# A fitted model's guesses for real and hypothetical materials

Compound & Theory & Remark & Conduction band offset of the second layer with respect to the first layer [eV] \\
\hline
Ca0.5Pb0.5Hf0.25Sn0.75O3–Ba0.5Ca0.5SnO3 heterointerface (substrate: SrTiO3(001)) & an ML model of a dielectric-dependent hybrid+SOC & this method failed a lab check & -1.35 \\
AgNbO3–PbZr0.25Sn0.75O3 heterointerface (substrate: LaInO3(001)) & an ML model of a dielectric-dependent hybrid+SOC & this method failed a lab check & 1.12 \\
β-Al0.75Ga1.25O3–β-Al1.5Ga0.5O3 heterointerface (substrate: β-Al1.25Ga0.75O3(−201)) & an ML model of a dielectric-dependent hybrid+SOC & this method failed a lab check & 0.68 \\
PbSn0.5Ti0.5O3/Ba0.5Pb0.5HfO3 on La0.5Y0.5Al0.25Lu0.75O3(001) & an ML model of a dielectric-dependent hybrid+SOC & this method failed a lab check & 0.81 \\
SrHf0.75Ti0.25O3–Ba0.5Sr0.5Zr0.75Sn0.25O3 heterointerface (substrate: Ba0.5Sr0.5Zr0.75Sn0.25O3(001)) & an ML model of a dielectric-dependent hybrid+SOC & this method failed a lab check & 0.96 \\
β-Al0.25In0.5Ga1.25O3/β-Al1.5In0.25Ga0.25O3 on β-Al1.5In0.5O3(001) & an ML model of a dielectric-dependent hybrid+SOC & this method failed a lab check & 1.06 \\
K0.5Ag0.5NbO3–CaZrO3 heterointerface (substrate: La0.5Y0.5ScO3(001)) & an ML model of a dielectric-dependent hybrid+SOC & this method failed a lab check & 2.68 \\
KNbO3–LaLu0.75Y0.25O3 heterointerface (substrate: KNbO3(001)) & an ML model of a dielectric-dependent hybrid+SOC & this method failed a lab check & 3.92 \\
KNbO3–Na0.5Ag0.5TaO3 heterointerface (substrate: SrTiO3(001)) & an ML model of a dielectric-dependent hybrid+SOC & this method failed a lab check & 1.02 \\
LaGaO3–La0.5Y0.5Al0.25Sc0.75O3 heterointerface (substrate: NdGaO3(001)) & an ML model of a dielectric-dependent hybrid+SOC & this method failed a lab check & 0.73 \\
PbHfO3–Ba0.5Sr0.5HfO3 heterointerface (substrate: LaYO3(001)) & an ML model of a dielectric-dependent hybrid+SOC & this method failed a lab check & 1.60 \\
β-In0.5Ga1.5O3–β-Al0.25Ga1.75O3 heterointerface (substrate: β-Al0.75In0.5Ga0.75O3(010)) & an ML model of a dielectric-dependent hybrid+SOC & this method failed a lab check & 0.62 \\
La0.5Bi0.5ScO3/BaTiO3 on SrTiO3(001) & an ML model of a dielectric-dependent hybrid+SOC & this method failed a lab check & -1.36 \\
KTaO3–Sr0.5Pb0.5Hf0.5Ti0.5O3 heterointerface (substrate: KTaO3(001)) & an ML model of a dielectric-dependent hybrid+SOC & this method failed a lab check & 0.72 \\
PbZr0.75Sn0.25O3/BiScO3 on Ba0.5Sr0.5HfO3(001) & an ML model of a dielectric-dependent hybrid+SOC & this method failed a lab check & 0.00 \\
NaTaO3–Ba0.5Sr0.5HfO3 heterointerface (substrate: PbHf0.5Ti0.5O3(001)) & an ML model of a dielectric-dependent hybrid+SOC & this method failed a lab check & 1.65 \\
SrSnO3/K0.5Na0.5NbO3 on PbZr0.5Hf0.5O3(001) & an ML model of a dielectric-dependent hybrid+SOC & this method failed a lab check & -0.56 \\
β-Al0.5In0.5GaO3–β-Al1.5In0.5O3 heterointerface (substrate: β-Al1.25Ga0.75O3(−201)) & an ML model of a dielectric-dependent hybrid+SOC & this method failed a lab check & 0.94 \\
Ba0.5Sr0.5TiO3–SrZrO3 heterointerface (substrate: NdGaO3(001)) & an ML model of a dielectric-dependent hybrid+SOC & this method failed a lab check & 1.80 \\
K0.5Na0.5TaO3–LaSc0.5Lu0.5O3 heterointerface (substrate: LSAT(001)) & an ML model of a dielectric-dependent hybrid+SOC & this method failed a lab check & 2.91 \\
BiScO3–KTa0.5Nb0.5O3 heterointerface (substrate: K0.5Na0.5Nb0.5Sb0.5O3(001)) & an ML model of a dielectric-dependent hybrid+SOC & this method failed a lab check & -1.06 \\
Ca0.5Pb0.5TiO3/LaGa0.75In0.25O3 on BaTiO3(001) & an ML model of a dielectric-dependent hybrid+SOC & this method failed a lab check & 1.72 \\
NaTaO3/NaNbO3 on SrHf0.25Ti0.75O3(001) & an ML model of a dielectric-dependent hybrid+SOC & this method failed a lab check & -0.73 \\
K0.5Na0.5NbO3–K0.5Na0.5TaO3 heterointerface (substrate: PbHfO3(001)) & an ML model of a dielectric-dependent hybrid+SOC & this method failed a lab check & 0.59 \\